formula	symmetry	functional	absorption cross section per particle volume (C_abs/V) for a small sphere immersed in water, 400 to 700 nm [μm²/μm³]
Zr3RuB7	No. 21	ML-r²SCAN	13
Ba4SbOTe	No. 63	ML-r2SCAN+rVV10	8.0
Ca11Zn2Sn12Pt2	No. 139	ML-r²SCAN	16
La2Cu3Si	R3	ML-r²SCAN	20
BaAl2Sn2	No. 139	ML-r²SCAN	10
MgHf5Ru6	No. 71	ML-r²SCAN	11
NiPdP	No. 191	ML-r²SCAN	19
LaCu4Zn2	I4/mmm	ML-r²SCAN	17
La19Sb3Pd3Ru	No. 123	ML-r²SCAN	19
Y5Ga4	No. 12	ML-r²SCAN	23
TeAg8In4	No. 139	ML-r²SCAN	16
ThZrAs2	No. 166	ML-r²SCAN	15